| formula | symmetry | system | theory | result |
|---|---|---|---|---|
| orthorhombic MgBa2Sb2 | Cmc21, #36 | temp. 300 K | ML-r²SCAN+rVV10 | lattice contribution to thermal conductivity in the isotopically pure limit 1.85 W/m-K |
| monoclinic Sn2BaSiTe4 | C2, #5 | temperature: 300 | ML-r²SCAN+rVV10 | average lattice thermal conductivity κ_L at 300 K without isotope scattering (Boltzmann transport equation, r2SCAN) 0.40 W/m-K |
| monoclinic ZrY2Rb2Se6 | C2/m, #12 | temp. 300 K | ML-r²SCAN+rVV10 | lattice contribution to thermal conductivity in the isotopically pure limit 1.92 W/m-K |
| tetragonal AgHoSe2O8 | P4, #75 | temp. 300 K | ML-r²SCAN+U | lattice contribution to thermal conductivity in the isotopically pure limit 1.09 W/m-K |
| CdSi2AgSbTeS5 | P-1 | - | ML-DFT-r2SCAN | average lattice thermal conductivity κ_L at 300 K without isotope scattering (Boltzmann transport equation, r2SCAN) 0.80 W/m-K |
| CuGaSiTe4 | Pc | at 300 K | ML-r²SCAN+rVV10 | lattice contribution to thermal conductivity in the isotopically pure limit 5.0 W/m-K |
| monoclinic Y4BaSi5O17 | P21/m, #11 | - | ML-DFT-r2SCAN | average lattice thermal conductivity κ_L at 300 K without isotope scattering (Boltzmann transport equation, r2SCAN) 2.16 W/m-K |
| Cs2BiSb | P1 | - | ML-r²SCAN+rVV10 | average lattice thermal conductivity κ_L at 300 K without isotope scattering (Boltzmann transport equation, r2SCAN) 0.277 W/m-K |
| cubic cadmium pyrophosphate | Fd-3m, #227 | temp. 300 K | ML-DFT-r2SCAN | lattice contribution to thermal conductivity in the isotopically pure limit 4.3 W/m-K |
| monoclinic La3Ra3N5 | C2/c, #15 | - | ML-DFT-r2SCAN | average lattice thermal conductivity κ_L at 300 K without isotope scattering (Boltzmann transport equation, r2SCAN) 1.01 W/m-K |
| monoclinic ScMg8Ca3KAs2S10 | Cc, #9 | temperature: 300 | ML-DFT-r2SCAN | average lattice thermal conductivity κ_L at 300 K without isotope scattering (Boltzmann transport equation, r2SCAN) 2.92 W/m-K |
| Ca3Mn2HgSe6 | P21 | at 300 K | ML-r²SCAN+rVV10 | lattice contribution to thermal conductivity in the isotopically pure limit 0.74 W/m-K |